Values estimated by a neural network for possibly hypothetical materials

We ran ML-r²SCAN+rVV10 on triclinic rubidium cerium actinium sulfide Rb<sub>4</sub>CeAc<sub>3</sub>S<sub>8</sub> (space group P-1) and found that its m<sub>e</sub>* is 11.3 m_0. We ran ML-r²SCAN+rVV10 on orthorhombic cesium potassium selenide CsKSe<sub>2</sub> (space group Pmc2<sub>1</sub>) and found that its m<sub>e</sub>* is 0.59 m_0. We ran ML-r²SCAN+rVV10 on orthorhombic potassium scandium chloride KScCl<sub>4</sub> (space group Pbcn) and found that its m<sub>e</sub>* is 16.0 m_0. We ran ML-DFT-r2SCAN on monoclinic strontium sodium fluoride SrNaF<sub>5</sub> (space group C2/c) and found that its m<sub>e</sub>* is 7.8 m_0. When BaFeCu3AgO5 (space group Cmce) is calculated with ML-r²SCAN+U, the m<sub>e</sub>* is 2.8 m_0. When monoclinic Pd<sub>2</sub>As<sub>2</sub>O<sub>7</sub> (space group C2/m) is calculated with ML-DFT-r2SCAN, the m<sub>e</sub>* is 1.16 m_0. When Ca12AgV7O32 (space group P1) is calculated with ML-DFT-r2SCAN, the m<sub>e</sub>* is 21.0 m_0. When triclinic RbMn(CO<sub>3</sub>)<sub>2</sub> (space group P-1) is calculated with ML-r²SCAN+U, the m<sub>e</sub>* is 9.7 m_0. We ran ML-r²SCAN, without spin-orbit coupling, over all directions on hexagonal copper sodium oxide CuNaO<sub>2</sub> (space group P6<sub>3</sub>/mmc) and found that its m<sub>e</sub>* is 0.91 m_0. We ran ML-r²SCAN+rVV10 on monoclinic cesium lanthanum actinium sulfide Cs<sub>3</sub>La<sub>2</sub>AcS<sub>6</sub> (space group C2/m) and found that its m<sub>e</sub>* is 0.59 m_0. When LaBi3Se6 (space group P21/m) is calculated with ML-r²SCAN+rVV10, the m<sub>e</sub>* is 0.56 m_0. When trigonal sodium nickel aluminum fluoride NaNiAlF<sub>6</sub> (space group P-31c) is calculated with ML-r²SCAN+U, the m<sub>e</sub>* is 45 m_0.